Calculated results with some random noise added

Q: What does approximate HSE06 give for Sc replacing a Hf atom beside Mg at a Hf site in monoclinic HfO2 (remark: the host may rearrange around Mg_Hf–Sc_Hf(+1))?
A: The distance of the +1/0 level below the conduction band is 5.79 eV.

Task: estimate the approximate HSE06 result for a vacant oxygen site next to a V_O vacancy in α-Al2O3 [R-3c].
Answer: pair binding energy at total charge +4 -1.19 eV